Estimated by a model fitted to DFT

surrogate HSE06 gives Li in place of one Al atom paired with Si on the Al site in α-Al2O3 (space group R-3c) a binding energy of the +1 complex of 0.48 eV.
estimated HSE06 predicts that a vacancy of C next to interstitial Si in 4H-SiC (remark: shallow levels aren't counted) has a distance of the +3/+2 level below the conduction band of 2.95 eV.